NiGeC (P4/mmm) by ML-DFT-r2SCAN => ΔEf 0.26 eV/atom